Within ML-DFT (r2SCAN), Ni2CoGa (space group P4/mmm, #123) is found to have a cohesive energy of the solid of 4.38 eV atom⁻¹.

Sr2Au2SbP (space group P-6m2) was studied in ML-DFT (r2SCAN), where its cohesive energy of the solid equals 3.74 eV atom⁻¹.

Ca2SnGe2 (space group C2/m) was studied in ML-DFT (r2SCAN), where its cohesive energy of the solid equals 3.63 eV atom⁻¹.

Cs2Rb4Pb3Se3S3 (space group P63) was studied in ML-r2SCAN+rVV10, where its cohesive energy of the solid equals 3.21 eV atom⁻¹.

SrIr2O5 (space group I4/mmm, #139) was studied in ML-DFT (r2SCAN), where its cohesive energy of the solid equals 5.12 eV atom⁻¹.

Mg2Sc3Al15Fe (space group C2/m) was studied in ML-DFT (r2SCAN), where its cohesive energy of the solid equals 3.76 eV atom⁻¹.

Bi3Te4O10Br5 (space group C2/m, #12) was studied in ML-r2SCAN+rVV10, where its cohesive energy of the solid equals 3.54 eV atom⁻¹.

Within ML-r2SCAN+rVV10, K2TlGdI6 (space group C2) is found to have a cohesive energy of the solid of 3.13 eV atom⁻¹.